Machine-learning estimates, not calculations

ML-r2SCAN+rVV10 run on P2₁3 CoSi(100) on P6₃/mmc Ti₂GaC(0001) finished: interfacial work of separation = 4.57 J/m^2
ML-r2SCAN+rVV10 run on F4̄3m CdS(110) on Cmcm Sr₃Sn₂O₇(100) finished: interfacial work of separation = 0.61 J/m^2
ML-r2SCAN+rVV10 run on P6₂22 TaGe₂(101̄0) on P2₁/m PbTi₃O₇(001) (remark: this method failed a lab check: work of separation) finished: interfacial work of separation = 1.86 J/m^2
ML-r2SCAN+rVV10 run on Fddd TiSi2(010) on P63/mmc WS2(0001) (remark: this method failed a lab check: work of separation) finished: interfacial work of separation = 0.42 J/m^2
ML-r2SCAN+rVV10 run on R-3c Fe2O3(10-11) on Pnma Ca2Ge(001) finished: interfacial work of separation = 2.58 J/m^2
ML-r2SCAN+rVV10 run on I4₁/amd Mo₂N(001) on Pnma TcP₃(100) (remark: this method failed a lab check: work of separation) finished: interfacial work of separation = 2.72 J/m^2
ML-r2SCAN+rVV10 run on Pmmn Ag₃Sn(100) on Pnnm CuSe₂(010) finished: interfacial work of separation = 0.86 J/m^2
ML-r2SCAN+rVV10 run on P4mm BaTiO₃(100) on Cmc2₁ BaZnF₄(010) finished: interfacial work of separation = 1.03 J/m^2